# Output of a DFT surrogate for possibly hypothetical materials (not simulated directly)

Calculations on Sr₂MoH₆ (Fm-3m) with ML-r2SCAN yield a predicted E_gap of 0.00 eV.